Surrogate-model predictions

With ML-estimated r2SCAN+rVV10, we obtain for a film of c-BN(110) on calcium sulfate (100) a work of interfacial separation of 0.5 J/m².
Calculations on a film of potassium aurate (001) on RbHoS2(0001) with ML-estimated r2SCAN+rVV10 yield a work of interfacial separation of 0.4 J/m².
With ML-estimated r2SCAN+rVV10, we obtain for Im-3m Nb(110) on I4/mcm Zr2Ni(211) a work of interfacial separation of 4 J/m².
With ML-estimated r2SCAN+rVV10, we obtain for a film of silica(100) (P41212) on lithium cobalt oxide (0001) a work of interfacial separation of 1.4 J/m².
Calculations on a film of lead(100) on cesium lead fluoride (100) with ML-estimated r2SCAN+rVV10 (remark: this method failed a lab check: work of separation) yield a work of interfacial separation of 0.4 J/m².
With ML-estimated r2SCAN+rVV10, we obtain for a film of Ti4O5(101) on dirhodium phosphide (111) a work of interfacial separation of 3.4 J/m².
With ML-estimated r2SCAN+rVV10, we obtain for a film of VTc(110) on Ti5Al2C3(0001) a work of interfacial separation of 5.1 J/m².
Calculations on Ce(111) on CaO(110) (rock salt structure) with ML-estimated r2SCAN+rVV10 (remark: this method failed a lab check: a work of adhesion's change between two substrates) yield a work of separation (WoS) of 1.8 J/m².